Does anyone have the ML-estimated band gap of ZnAsS3 handy?
It's 2.5 eV.
Does anyone have the ML-estimated refractive index of P4₃2₁2 Mg₃H₂N₂O₁₀ handy?
It's 1.64.